Estimates for ideal, clean interfaces

Within ML-r2SCAN+rVV10, the cubic AlP(110)/tetragonal CuAlS₂(101) interface is found to have an interface separation energy of 0.73 J m-2.

P63/mmc Hf2S(0001) on P63/mmc Tc(0001) was studied in ML-r2SCAN+rVV10, where its interface separation energy equals 4.86 J m-2.

Pm-3m ThRh3(100) on P6422 TaSi2(0001) was studied in ML-r2SCAN+rVV10, where its interface separation energy equals 5.52 J m-2.

the hexagonal Nb₃S₄(11-20)/L21 Co₂FeAl(111) interface was studied in ML-r2SCAN+rVV10, where its interface separation energy equals 2.2 J m-2.

Within ML-r2SCAN+rVV10, trigonal boria-structured B₂O₃(01−11) with a Pb(001) overlayer (remark: this method failed a lab check: a work of adhesion's change between two substrates) is found to have a work of interfacial separation per unit area of 0.26 J m-2.

Within ML-r2SCAN+rVV10, CoAl(110) on VN(001) (rock salt structure) (remark: this method has passed no lab check, and failed one on pairs that react) is found to have a work of interfacial separation per unit area of 1.98 J m-2.

the tetragonal Sn(100)/tetragonal AgInSe₂(103) interface was studied in ML-r2SCAN+rVV10 (remark: this method failed a lab check: work of separation), where its interface separation energy equals 0.73 J m-2.

Within ML-r2SCAN+rVV10, Pm-3m ZrRu(111) on F-43m BeTe(111)B (remark: this method failed a lab check: work of separation) is found to have an interface separation energy of 2.75 J m-2.

Within ML-r2SCAN+rVV10, Zr(0001) on GeO2(100) (rutile structure) (remark: this method failed a lab check: a work of adhesion's change between two substrates) is found to have a work of interfacial separation per unit area of 5.59 J m-2.

P-6m2 TaN(10-11) on P-3m1 Co2AlSi2(01-11) was studied in ML-r2SCAN+rVV10, where its interface separation energy equals 3.47 J m-2.

the CsCl-type ThTe(111)/monoclinic TaTe₂(20-1) interface was studied in ML-r2SCAN+rVV10, where its interface separation energy equals 1.75 J m-2.

Within ML-r2SCAN+rVV10, Pm-3m Sr3SnO(110) on Fm-3m Na2Te(110) (remark: this method failed a lab check: work of separation) is found to have an interface separation energy of 0.65 J m-2.

the rhombohedral GeTe(11-20)/monoclinic TiS₃(001) interface was studied in ML-r2SCAN+rVV10, where its interface separation energy equals 0.35 J m-2.

the rhombohedral Ba₃Nb₂O₈(0001)/cubic LaP(100) interface was studied in ML-r2SCAN+rVV10, where its interface separation energy equals 0.42 J m-2.

Within ML-r2SCAN+rVV10, the monoclinic Ag₂SiS₃(001)/cubic CaS(100) interface is found to have an interface separation energy of 0.57 J m-2.

the cubic PtAl(111)/hexagonal WSe₂(0001) interface was studied in ML-r2SCAN+rVV10 (remark: this method failed a lab check: work of separation), where its interface separation energy equals 0.91 J m-2.

Within ML-r2SCAN+rVV10, Y(0001) on AlF3(01−12) (rhombohedral trifluoride structure) (remark: this method failed a lab check: a work of adhesion's change between two substrates) is found to have a work of interfacial separation per unit area of 1.21 J m-2.

the cubic SnF₃(100)/rhombohedral CuGaO₂(01-12) interface was studied in ML-r2SCAN+rVV10, where its interface separation energy equals 0.68 J m-2.

Within ML-r2SCAN+rVV10, FeB-structured HfSi(210) with a Ni(001) overlayer (remark: this method has passed no lab check, and failed one on pairs that react) is found to have a work of interfacial separation per unit area of 4.18 J m-2.

the A15 Nb₃Te(100)/orthorhombic Pd₃B(001) interface was studied in ML-r2SCAN+rVV10, where its interface separation energy equals 3.55 J m-2.

Within ML-r2SCAN+rVV10, the cubic LiZn(100)/bcc Nb(100) interface is found to have an interface separation energy of 2.42 J m-2.

Fm-3m NiSi2(111) on C2/c Ta6S(001) was studied in ML-r2SCAN+rVV10, where its interface separation energy equals 3.84 J m-2.

Within ML-r2SCAN+rVV10, the tetragonal Nb₅Se₄(100)/bcc Ta(100) interface is found to have an interface separation energy of 2.72 J m-2.

the cubic CoSi₂(110)/tetragonal Ir₃Si(101) interface was studied in ML-r2SCAN+rVV10, where its interface separation energy equals 4.49 J m-2.